Formula & Method & Remark & Conduction band offset ΔE_c (positive if lower in ZnS0.25Se0.0625Te0.6875) [eV] \\
\hline
interface of ZnS0.25Se0.0625Te0.6875 with CdxMg1−xTe (x = 0.125) on CdS0.125Te0.875(001) & ML-HSE06 + SOC & this method failed a lab check & 0.89 \\